Estimates, from a fitted model

# ML-estimated elastic constant C11 [GPa]; ML-estimated formation enthalpy [eV/atom]; ML-estimated room-temperature thermal conductivity [W/(m K)]; ML-estimated atomic volume [Å³ per atom]
EuTi0.97Nb0.03O3 = 320, -3.46, 4.0, 11.98
ErV2 = 120, 0.01, 9, 18.75
BCa2MgRh3Sn4 = 160, -0.65, 11, 19.48
BaHf3O7 = 280, -3.78, 2.5, 13.46
Au10B4BaGe2Na = 140, -0.15, 11, 17.05
Cs0.6Rb0.4Br = 32, -2.08, 0.8, 41.2
Hf0.8648Zr0.0552Se = 190, -1.33, 2.4, 19.89
Mg0.97Mn0.03O2H2 = 160, -1.90, 14, 8.18
RbNiCl2.96Br0.04 = 39, -1.56, 1.1, 24.8
Mg2C = 270, -0.06, 20, 13.51
KAg2Br3 = 31, -0.99, 0.29, 29.2
Ba3N2 = 61, -0.67, 1.1, 27.6
CeRh4Sb12 = 170, -0.47, 2.6, 23.6
B9MnOs6Zn = 490, -0.26, 22, 10.04